Machine-learning estimates, not calculations

{"compound": "diamond cubic Si", "space_group": "Fd-3m", "system": "Te on Si's site next to interstitial Cu", "method": "estimated HSE06 hybrid DFT", "pair binding energy for Te_Si⁰ + Cuᵢ⁰ ⇌ (Te_Si-Cuᵢ)⁰ (> 0 is attractive) [eV]": 0.61}